Machine-learning estimates, not calculations

- monoclinic HfO2, sodium incorporated on the hafnium sublattice adjacent to the lithium interstitial: estimated HSE06 (remark: shallow levels aren't counted) (0/-2) charge transition level above the VBM 1.34 eV